Estimates, from a fitted model

# ML-estimated enthalpy of formation ΔH_f [eV per atom]
B13Ba3O25Ta -2.9
BrH2NaO -1.4
Sb3Ta5 -0.23
I3Ir -0.22
Br6CeKRb2 -2.1
Li6Pr3As2P3 -1.2
Ca3Pt4 -0.9
Se6Sm2Te -1.2
F2Pt -1.2
NaBH2CO5 -1.8
As4Os -0.25
ClF6Nb -2.4
Al13Ga -0.05
CuO7Se2 -0.76
Cu3Mg -0.09
Br3Tl -0.58
Bi2Si0.13Ge0.87O5 -1.6
Ni0.17Au0.83 0.03
WB1.5Si0.5 -0.35
IPt -0.12
BiO0.1Te0.9I -0.33
SiTe13 -0.02
BiCo 0.10
I24K6Lu2Ti3 -1.3